Estimated by a model fitted to DFT

## Pm-3m Cu3Au(110) on Pm-3m LaCd(100)
ML-estimated r2SCAN+rVV10 results
work of separation: 2.82 J/m²

## P4/mmm TiAlN2(001) [rock salt (100)] on Fm-3m PaAs(100)
ML-estimated r2SCAN+rVV10 results
work of separation: 1.9 J/m²